Surrogate-model predictions

Task: estimate the ML-DFT-HSE06 result for the complex formed by antisite Hf on the Zr sublattice and Se replacing O in ordered Hf0.5Zr0.5O2 (space group Pc, no. 7) (ordered mixed crystal).
Answer: E_bind (positive = bound) for EF = Ev + Eg/2 0.17 eV

Q: What does ML-DFT-HSE06 give for O on Al's site next to P on O's site in α-Al2O3 (space group R-3c)?
A: The E_bind (positive = bound) for EF = Ev + Eg/2 is 3.65 eV.

Q: What does estimated DFT-HSE06 give for the complex formed by Al replacing In and a Ni interstitial in cubic indium oxide?
A: The E_bind (positive = bound) for (Al_In–Ni_i)^1+ formed from Al_In^0 + Ni_i^1+ is 0.37 eV.

Q: What does surrogate DFT-HSE06 give for Co on C's site next to interstitial Cu in 4H-SiC (space group P63mc)?
A: The E_bind (positive = bound) for (Co_C–Cu_i)^1- formed from Co_C^1- + Cu_i^0 is 0.99 eV.

Task: estimate the ML-estimated DFT-HSE06 result for the complex formed by substitutional Zn and a C interstitial in Ge (germanium).
Answer: E_bind (positive = bound) for (Zn_Ge–C_i)^1- formed from Zn_Ge^2- + C_i^1+ 1.08 eV

Task: estimate the surrogate DFT-HSE06 result for the complex formed by Mg replacing Ga and Nb replacing Ga in GaP (gallium phosphide).
Answer: E_bind (positive = bound) for p-type limit, EF = Ev 0.68 eV

Task: estimate the surrogate DFT-HSE06 result for the complex formed by C replacing Ga and a Cl interstitial in GaN (gallium nitride).
Answer: E_bind (positive = bound) for (C_Ga–Cl_i)^1+ formed from C_Ga^1+ + Cl_i^0 2.01 eV

Task: estimate the ML-estimated DFT-HSE06 result for the complex formed by Nb replacing Zn and Sn replacing Ga in InGaZnO4 (IGZO) (space group P2/m, no. 10) (ordered mixed crystal).
Answer: E_bind (positive = bound) for (Nb_Zn–Sn_Ga)^4+ formed from Nb_Zn^3+ + Sn_Ga^1+ -0.86 eV

Q: What does ML-estimated DFT-HSE06 give for the complex formed by Re replacing Ga and W replacing Ga in beta-gallium oxide (space group C2/m, no. 12)?
A: The E_bind (positive = bound) for (Re_Ga–W_Ga)^3+ formed from Re_Ga^2+ + W_Ga^1+ is -0.65 eV.

Task: estimate the ML-estimated DFT-HSE06 result for the complex formed by Hf replacing Al and a Ni interstitial in AlAs (aluminum arsenide).
Answer: E_bind (positive = bound) for neutral defects 0.28 eV

Task: estimate the ML-estimated DFT-HSE06 result for C on As's site next to Ta on B's site in cubic BAs (space group F-43m).
Answer: E_bind (positive = bound) for (C_As–Ta_B)^0 formed from C_As^1- + Ta_B^1+ 1.25 eV

Q: What does ML-estimated DFT-HSE06 give for the complex formed by substitutional Te and a F interstitial in diamond (carbon)?
A: The E_bind (positive = bound) for (Te_C–F_i)^0 formed from Te_C^1+ + F_i^1- is 1.67 eV.

Task: estimate the ML-predicted DFT-HSE06 result for the complex formed by Be replacing La and a Be interstitial in hexagonal lanthanum oxide (space group P-3m1, no. 164).
Answer: E_bind (positive = bound) for neutral defects 3.49 eV

Task: estimate the ML-estimated DFT-HSE06 result for the complex formed by Be replacing Ga and Sc replacing Ga in GaAs (gallium arsenide).
Answer: E_bind (positive = bound) for p-type limit, EF = Ev 0.03 eV

Task: estimate the surrogate DFT-HSE06 result for the complex formed by In replacing Zn and Y replacing Zn in ZnSe (zinc selenide).
Answer: E_bind (positive = bound) for n-type limit, EF = Ec -0.22 eV

Task: estimate the ML-estimated DFT-HSE06 result for a vacancy of Si next to interstitial Cr in diamond cubic Si (space group Fd-3m).
Answer: E_bind (positive = bound) for (Vac_Si–Cr_i)^1+ formed from Vac_Si^0 + Cr_i^1+ 2 eV